Surrogate-model predictions for materials that may not exist

We ran ML-DFT-r2SCAN on Ti15Al7Se78 glass (remark: a learned potential made the glass) and found that its static dielectric constant is 12.4.